Bi3Ir in contact with a-SiO2 / ML-r2SCAN meta-GGA (remark: a learned potential made the glass) / rigid work of separation: 0.0 J/m2
crystalline NiW in contact with a-ZrO2 / ML-r2SCAN meta-GGA (remark: a learned potential made the glass) / rigid work of separation: 3.1 J/m2